compound & theory & remark & electron barrier [eV] \\
\hline
ScAl$_3$ contact on CdTe(001) & ML-r2SCAN with HSE06 band edges & this method failed a lab check & 0.27 \\
Ti$_3$Pd$_5$ contact on Ga$_2$AsSb(001) & ML-r2SCAN with HSE06 band edges & this method failed a lab check & 0.12 \\
Dy on SiGe(110) & ML-r2SCAN with HSE06 band edges & this method failed a lab check; 4f levels left out & 0.59 \\
Y$_5$Sn$_3$ contact on AlGaAs$_2$(001) & ML-r2SCAN with HSE06 band edges & this method failed a lab check & 0.58 \\
Ti$_2$AlC contact on Ge(100) & ML-r2SCAN with HSE06 band edges & this method failed a lab check & 0.43 \\
YB$_2$ contact on Si(111), with interfacial Zn & ML-r2SCAN with HSE06 band edges & this method failed a lab check & 0.48 \\
CaAu$_5$ contact on Si(100), with interfacial Be & ML-r2SCAN with HSE06 band edges & this method failed a lab check & 0.46 \\
Nb$_5$Si$_3$ contact on CdZnTe$_2$(110) & ML-r2SCAN with HSE06 band edges & this method failed a lab check & 0.49 \\
Mo$_5$Si$_3$ contact on AlAs(001) & ML-r2SCAN with HSE06 band edges & this method failed a lab check & 0.90 \\
CaMg$_2$ contact on CdSe(000-1) & ML-r2SCAN with HSE06 band edges & this method failed a lab check & -0.37 \\
PdBi$_2$ contact on AlN(10-10) & ML-r2SCAN with HSE06 band edges & this method failed a lab check & 2.95 \\
WSi$_2$ contact on 3C-SiC(100) & ML-r2SCAN with HSE06 band edges & this method failed a lab check & 0.52 \\
V$_3$Sn contact on Ge(111) & ML-r2SCAN with HSE06 band edges & this method failed a lab check & 0.56 \\
Pd2Ga on Si(001), with segregated Ge & ML-r2SCAN with HSE06 band edges & this method failed a lab check & 0.59 \\
AuIn$_2$ contact on InGaAs$_2$(001) & ML-r2SCAN with HSE06 band edges & this method failed a lab check & 0.06 \\
ScNi contact on Ga$_2$AsSb(001) & ML-r2SCAN with HSE06 band edges & this method failed a lab check & -0.16 \\
PtSn on β-Ga2O3(001) & ML-r2SCAN with HSE06 band edges & this method failed a lab check & 1.05 \\
LaSe contact on Si(111) & ML-r2SCAN with HSE06 band edges & this method failed a lab check & 0.63 \\
Ca$_2$N contact on AlGaN$_2$(10-10) & ML-r2SCAN with HSE06 band edges & this method failed a lab check & 1.94 \\
PdCoO$_2$ contact on Si(110) & ML-r2SCAN with HSE06 band edges & this method failed a lab check & 0.19 \\
Ti$_3$Au contact on Ge(111) & ML-r2SCAN with HSE06 band edges & this method failed a lab check & 0.46 \\
NbNi$_3$ contact on CdSe(000-1) & ML-r2SCAN with HSE06 band edges & this method failed a lab check & 0.23 \\
InBi on GaN(10-10) & ML-r2SCAN with HSE06 band edges & this method failed a lab check & 1.09 \\
W$_5$Si$_3$ contact on Si(100), with interfacial Zr & ML-r2SCAN with HSE06 band edges & this method failed a lab check & 0.47 \\
ZrVSi on ZnO(000-1) & ML-r2SCAN with HSE06 band edges & this method failed a lab check & 0.18 \\
V$_2$Ga$_5$ contact on ZnO(0001) & ML-r2SCAN with HSE06 band edges & this method failed a lab check & 0.08 \\
RhGe contact on BP(110) & ML-r2SCAN with HSE06 band edges & this method failed a lab check & 1.37 \\
Sc contact on α-Ga$_2$O$_3$(0001) & ML-r2SCAN with HSE06 band edges & this method failed a lab check & -0.03 \\
Mo$_5$Si$_3$ contact on AlGaSb$_2$(110) & ML-r2SCAN with HSE06 band edges & this method failed a lab check & 0.37 \\
V$_4$As$_3$ contact on GaN(0001) & ML-r2SCAN with HSE06 band edges & this method failed a lab check & 0.76 \\
Pd3Sn on c-BN(110) & ML-r2SCAN with HSE06 band edges & this method failed a lab check & 2.54 \\
YZn contact on β-Ga$_2$O$_3$(100) & ML-r2SCAN with HSE06 band edges & this method failed a lab check & 0.03 \\